Properties predicted by machine learning for possibly hypothetical materials (not first-principles results):

Calculations on Li2S4SiSn in #31 with ML-DFT (r2SCAN) yield a maximum polar-mode LO frequency ω_LO of 575 cm⁻¹. Calculations on C12H11ClO in #9 with ML-r2SCAN and r2SCAN+rVV10 yield a maximum polar-mode LO frequency ω_LO of 3293 cm⁻¹. Calculations on Ca2Ho2O2Se3 in #2 with ML-DFT (r2SCAN) yield a maximum polar-mode LO frequency ω_LO of 604 cm⁻¹. With ML-DFT (r2SCAN), we obtain for Mn2Na7O12SbTm2 in #146 a maximum polar-mode LO frequency ω_LO of 658 cm⁻¹.